Output of a DFT surrogate (not first-principles results):

Compound  Symmetry  Functional  R(633 nm) [%]
Os₂Ni₂ZrHf  #229  ML-r2SCAN meta-GGA  56.7
ZrB2C  P63/mmc  ML-r2SCAN meta-GGA  45.6